# Predictions of a model fitted to DFT (not first-principles results)

When Cs₄V₄Te₃WO₂₄ [Ima2, #46] (temperature: 300) is calculated with ML-r2SCAN+rVV10, the mean lattice thermal conductivity with one isotope of each element at 300 K by the Boltzmann equation in r2SCAN is 1.54 W/(m K). We ran ML-r2SCAN+U on SrNi₄Pb₆W₃O₂₁ [Pbcn, #60] and found that its energy of formation is -1.79 eV/atom. When Rb₂YNpTe₄ [P2/m, #10] is calculated with ML-DFT (r2SCAN), the mean electron mass is 0.52 m_e. When Ca₂HfO₄ [I4/mmm, #139] is calculated with ML-DFT (r2SCAN), the hole mass is 1.40 m_e. When the (10-12) surface of Ra₂Th₃Sn₃Pd₄ [P3m1, #156] is calculated with ML-DFT (r2SCAN), the surface energy is 0.90 J/m2. We ran ML-hybrid DFT (HSE06) on Cu₂NiTeSeS [Cmc2₁, #36] and found that its estimated band gap is 0.00 eV. We ran ML-hybrid DFT (HSE06) on substitutional S on the P site in MgCuP [Pnma, #62] (remark: further charges may be stable) and found that its transition level above valence band (0/-1) is 0.67 eV. We ran ML-r2SCAN+rVV10 with HSE06 band edges on KLuS₂(10-11) grown on SrTiO₃(100) and found that its valence offset (film less substrate) is 1.51 eV.